film of GeS(001) [Pnma] on Te₂O₅(100) [P2₁], lattice match 2 by ML-r2SCAN+rVV10 with HSE06 band edges → VBO (GeS − Te₂O₅) 2.3 eV
NaVO₃ (C2/c), temperature: 300 by ML-DFT (r2SCAN) → average LTC at 300 K excluding isotope scattering, from r2SCAN Boltzmann transport calculations 1.4 W m⁻¹ K⁻¹
Ti6InSb (Pm-3) by ML-DFT (r2SCAN) → predicted energy gap 0.0 eV
Ba₂AlSbTe₂ (P2₁), (101̄) facet by ML-DFT (r2SCAN) → γ_surf 0.3 J/m^2
YNi/InGaAs₂(110) by ML-DFT (r2SCAN) → areal energy density of the interface -1.4 J/m^2
Au₈Ga₂Ge (C2/m), (201̄) facet by ML-DFT (r2SCAN) → electron work function 4.7 eV
HfSn/H-terminated diamond(001) by ML-r2SCAN with HSE06 band edges (remark: this method failed a lab check) → Ec − EF at the interface 4.9 eV
ZrTeIr (P-3), (10-10) surface by ML-DFT (r2SCAN) → γ_surf 0.7 J/m^2
AgMgInSe₃ (Cm) by ML-HSEsol (remark: without LO-TO splitting) → ω_max(Γ) 302 cm-1
Zn₄Be₃Ge₃O₁₃ (P4̄3n) by ML-DFT (r2SCAN) → static k value 7
TiB/H-terminated diamond(111) by ML-r2SCAN with HSE06 band edges (remark: this method failed a lab check) → Ec − EF at the interface 4.7 eV
BaTiO3 (R3m), interstitial H by ML-hybrid DFT (HSE06) (remark: further charges may be stable) → (0/+1) thermodynamic transition level above the valence band edge 3.5 eV
BaB₂C₈ (Ima2), temperature: 300 by ML-DFT (r2SCAN) → average LTC at 300 K excluding isotope scattering, from r2SCAN Boltzmann transport calculations 58 W m⁻¹ K⁻¹
amorphous Ge17Sb13Se46Te24 by ML-r2SCAN+rVV10 (remark: a learned potential made the glass) → ρ 4.9 g/cm^3
La3In on AlP(001) by ML-DFT (r2SCAN) → areal energy density of the interface -1.2 J/m^2
largely disordered ZnTi on top of a-HfO₂ by ML-DFT (r2SCAN) (remark: a learned potential made the glass) → rigid work of separation 3.3 J/m^2
Mn₆Ga₅ (C2/m) by ML-DFT (r2SCAN) (remark: without LO-TO splitting) → ω_max(Γ) 255 cm-1
non-crystalline Si-S-Ga (25 at.% S and 11 at.% Ga, balance Si) by ML-r2SCAN+D3 (remark: a learned potential made the glass) → per-atom formation energy -0.4 eV per atom
1L-HfS₂ in contact with Ir(100) by ML-r2SCAN+rVV10 with HSE06 band edges (remark: this method failed a lab check) → Ec − EF at the interface 0.7 eV
Hf₅Mg₂AlMoN₁₁ (R3̄m), (0001) facet by ML-DFT (r2SCAN) → γ_surf 1.1 J/m^2
Hf₂Co₁₇ (R3̄m) by ML-DFT (r2SCAN) → E_f -0.1 eV per atom
Mo₃B₄ (Immm) by ML-DFT (r2SCAN) → orientation-averaged linear expansion coefficient α(300 K) 6 10⁻⁶/K
Ca5Si3 on GaAs(001) by ML-DFT (r2SCAN) → areal energy density of the interface -0.8 J/m^2
Sr₂GeSiAs₄ (P2₁/c), interstitial Si (Siᵢ) diffusion, ion charge: 2, path: the easiest by ML-r2SCAN on a learned potential's paths → migration barrier Em 0.6 eV
RbH₃P₂C₆ (P1̄), (111̄) facet by ML-r2SCAN+rVV10 → valence band maximum below the vacuum level 4.4 eV
non-crystalline silicon aluminum titanium oxide (Si₀.₅₂Al₀.₃₉Ti₀.₀₉O₁.₈₀₅) by ML-r2SCAN with HSE06's shift (remark: a learned potential made the glass; this method failed a lab check) → predicted Tauc gap energy ET 4.5 eV
GaAs/Si on GaAs(110) by ML-HSE06+SOC (remark: this method failed a lab check) → CBO (Si − GaAs) -0.4 eV
ScPd₆Bi (P4/mmm), (113) facet by ML-DFT (r2SCAN) → γ_surf 1.4 J/m^2
rhombohedral Li₃In₂(PO₄)₃ by ML-DFT (r2SCAN) → mh* 10 mₑ
AlAs₁₋ₓPₓ (x = 0.5)/AlAs₁₋ₓPₓ (x = 0.4375) interface, pseudomorphic on GaAs(001) by ML-HSE06+SOC (remark: this method failed a lab check) → VBO (AlAs₀.₅P₀.₅ − AlAs₀.₅₆₂₅P₀.₄₃₇₅) 0.0 eV
Zn0.9375Mg0.0625Te/InAs0.0625P0.9375 on InP(001) by ML-HSE06+SOC (remark: this method failed a lab check) → VBO (Zn₀.₉₃₇₅Mg₀.₀₆₂₅Te − InAs₀.₀₆₂₅P₀.₉₃₇₅) 0.5 eV
Al(111) on Li2O(110) (antifluorite structure) by ML-r2SCAN+rVV10 with HSE06 band edges → Ec − EF at the interface 2.6 eV